Rough figures, taken from calculations and perturbed at random.

For Hf on Al's site next to Si on Al's site in α-Al2O3 (R-3c) (remark: Hf_Al–Si_Al(-4) can rearrange into a lower defect; some electrons of Hf_Al–Si_Al(-4) may be the host's own), approximate PBE0 gives the transition level (2−/4−) above Ev as 8.42 eV.
Note on the arsenic–silicon complex (As_{Ge}–Si_{Ge}) in Ge: E(d = 5.68 Å) − E(nearest pair) for q = +1 (lowest found) with approximate DFT-r2SCAN is about -0.08 eV.
Next is the sulfur–gallium complex (S_{O}–Ga_{i}) in beta-Ga2O3 (remark: S_O–Ga_i(+5) may not be converged), where approximate DFT-HSE06 puts the metastable transition level (5+/4+) below Ec at 3.0 eV.
Density functional theory with approximate DFT-HSE06 puts the acceptor level (0/−) below Ec for the indium–manganese complex (In_{Ga}–Mn_{Ga}) in GaN at 1.26 eV.
Going by approximate DFT-HSE06, the transition level (−/3−) above Ev for the lutetium–tin complex (Lu_{Hf}–Sn_{Hf}) in baddeleyite-type HfO2 should be 4.72 eV.
The approximate DFT-r2SCAN value of the segregation energy at the most favourable site for the W impurity in Pt at T = 750 K is -0.16 eV.
For SnS on CdI2, the conduction band step from CdI2 to SnS expected from approximate r²SCAN+rVV10 with HSE06 band edges is 0.57 eV.
Q: What is the approximate DFT-HSE06 3D migration barrier for In_{i} diffusion in GaSb (+1 charge state)? A: about 1.3 eV.
Approximate DFT-r2SCAN metastable double donor level (2+/+) above Ev for the arsenic–nitrogen complex (As_{N}–N_{i}) in GaN: about 0.57 eV.
For TaC (100)/ML GaSe, we find the approximate r²SCAN+rVV10 unrelaxed W_sep to be about 1.15 J/m².
When the fluorine–gallium complex (F_{C}–Ga_{Si}) in 4H-CSi (P63mc) is treated with approximate DFT-HSE06, the metastable donor level (+/0) above Ev is 1.97 eV.
As for the InAlAs (In content 6.25%)/AlGaAs (Al content 56.25%) interface, pseudomorphic on GaAs(001), the valence band step from Al0.5625Ga0.4375As to In0.0625Al0.9375As with approximate HSE06 + SOC comes out at -0.23 eV.
Within approximate r²SCAN (Ansatz, unrelaxed), the electron barrier height shift for a-Ti0.50Si0.50/Si (contact sample 23, dopant: B_Si, plane 3, site 1, NN: 4 Si) comes to 0.4 eV.
Approximate DFT-r2SCAN | C on Si's site next to interstitial Co in diamond cubic Si (Fd-3m) | E_bind ((C_{Si}-Co_{i})^+ formed from C_{Si}^0 + Co_{i}^+, positive means attraction) | about -0.7 eV
For C on N's site next to Fe on Ga's site in wurtzite GaN (P63mc) (remark: C_N–Fe_Ga(+3) has rearranged away from the named sites), we find the approximate DFT-HSE06 metastable triple donor level (3+/2+) above Ev to be about 1.07 eV.
